# A fitted model's guesses for known or invented materials (not simulated directly)

| Compound | Space group | Case | Theory | Remark | Result |
|---|---|---|---|---|---|
| In₀.₉₃₇₅Ga₀.₀₆₂₅As/Zn₀.₆₈₇₅Cd₀.₁₈₇₅Mg₀.₁₂₅S₀.₇₅Te₀.₂₅ heterostructure grown on AlAs₀.₅₆₂₅Sb₀.₄₃₇₅(110) | - | - | ML-HSE06 + SOC | this method failed a lab check | Ev(In₀.₉₃₇₅Ga₀.₀₆₂₅As) - Ev(Zn₀.₆₈₇₅Cd₀.₁₈₇₅Mg₀.₁₂₅S₀.₇₅Te₀.₂₅) 0.86 eV |
| Ru₂B₃/ZnSe(001) interface | - | - | ML-r²SCAN with HSE06 band edges | this method failed a lab check | Ec − EF at the interface 1.08 eV |
| Ra₃In₄O₉ | R32, No. 155 | (101̄1) face, from the bulk band edges | ML-r2SCAN | - | ionization potential 4.94 eV |
| Ba₃YInO₆ | R3̄c, No. 167 | (101̄1) face, from the bulk band edges | ML-r2SCAN | - | ionization potential 4.17 eV |
| YIn₂As₂ | P6₃/mmc, No. 194 | - | ML-r2SCAN | - | orientation-averaged linear expansion coefficient α(300 K) 11.1 ppm/K |
| MgFeHfVO6 | R3 | (11-23) surface | ML-PBEsol | - | surface energy γ 1.33 J/m² |
| TaIr/Ge(001) interface | - | - | ML-r2SCAN | - | interface energy per unit area 1.12 J/m² |
| Pr3Si2S8I | C2/c | - | ML-r2SCAN | - | enthalpy of formation -1.70 eV/atom |